Within ML-r²SCAN+U+rVV10, K2LiMnCrCl10 (P-3m1) is found to have a shear modulus of 9 GPa.
Within ML-r²SCAN+rVV10 with HSE06 band edges, cesium oxide (0001) contacted by hexagonal niobium nitride (10-10) (remark: this method failed a lab check) is found to have an electron barrier of 1.8 eV.
Within ML-r²SCAN+U, Tc3Ni3Sb4O15 (C222, No. 21) is found to have a predicted band gap of 0.7 eV.
SnTeSe (Pnma) was studied in ML-r²SCAN+rVV10, where its bulk modulus equals 23 GPa.
Within ML-hybrid DFT (HSE06), Na3Mg(CO3)2Cl (Fd-3) is found to have an electronic permittivity of 2.3.
Within ML-HSE06 + SOC, the junction between In0.8125Al0.125Ga0.0625As and Al0.75In0.25As, coherently strained to (001)-oriented InP (remark: this method failed a lab check) is found to have a hole barrier from the first layer into the second of 0.3 eV.
Sc3Cu24NiPt20(010) surface (Immm, No. 71) was studied in ML-DFT (r2SCAN), where its work function equals 5.0 eV.
amorphous Zr71Fe20La9 oxide was studied in ML-DFT (r2SCAN) (remark: a learned potential made the glass), where its static dielectric constant equals 23.
A chlorine monovacancy (V_{Cl}) in SrCl2 (Pnma, No. 62) was studied in ML-DD-RSH-CAM (remark: further charges may be stable), where its transition level above valence band (+1/0) equals 6.2 eV.
Within ML-DFT (r2SCAN), Sc2SiNi5Sb2 (Pbca) is found to have a formation energy of -0.6 eV/atom.
FeCO3 (C2/c, No. 15) was studied in ML-r²SCAN+U and HSE06, where its static dielectric constant equals 7.
Within ML-r²SCAN+rVV10, the iridium oxide (100)/titanium digermanide (111) interface (remark: this method failed a lab check) is found to have a work of separation of 2.8 J/m².
Cs2P2CO8 (Fmm2, No. 42) was studied in ML-hybrid DFT (HSE06), where its predicted band gap equals 6.9 eV.
MgPa3Al4Ge4Rh7 (P-3m1, No. 164) was studied in ML-DFT (r2SCAN), where its shear modulus equals 52 GPa.
Ca7CoN3 (P3m1, No. 156) was studied in ML-r²SCAN+rVV10, where its predicted band gap equals 0.0 eV.
Within ML-r²SCAN with HSE06 band edges, hydrogen in an interstitial position (H_{i}) in La3ScO6 (Cmc2_1, No. 36) (at the chemical potential limit most favorable to the defect) (remark: further charges may be stable) is found to have a formation energy with Fermi level in mid gap of 0.6 eV.
Within ML-DFT (r2SCAN), V3Cu3SiAg3Pd22 (R-3m, No. 166) is found to have a shear modulus of 57 GPa.
The (10-11) surface of YHf2 (P6/mmm) was studied in ML-DFT (r2SCAN), where its surface energy equals 1.6 J/m2.
melt-quenched amorphous B2O3-SiO2-TiO2 (32.5 mol% B2O3 and 26.5 mol% TiO2, balance SiO2) was studied in ML-DFT (r2SCAN) (remark: a learned potential made the glass), where its static dielectric constant equals 5.3.
The (Ru_Ga + Ga_Ru) defect complex in Y3RuGa3Si2 (P-62m, No. 189) (charge: 0) was studied in ML-DFT (r2SCAN), where its energy to exchange two nearby atoms equals 1.7 eV.
Within ML-r²SCAN with HSE06 band edges, an Au3In/gallium phosphide (001) Schottky contact (remark: this method failed a lab check) is found to have an electron barrier of 1.4 eV.
Within ML-DFT (r2SCAN), Pd3Se2(001) surface (Cmcm, No. 63) is found to have a work function of 5.0 eV.
Within ML-r²SCAN+U+rVV10, GaH3 (P312, No. 149) (remark: without LO-TO splitting) is found to have a highest zone-center phonon of 2270 cm-1.
NbCr2 on diamond(111) was studied in ML-r²SCAN with HSE06 band edges (remark: this method failed a lab check), where its electron barrier equals 4.0 eV.